# Output of a DFT surrogate for real and hypothetical materials (not calculations)

Within ML-DFT-HSE06, a missing Au atom in Ga3TeAs2AuS in P-4m2 (remark: further charges may be stable) is found to have a transition level above valence band (0/-1) of 0.03 eV.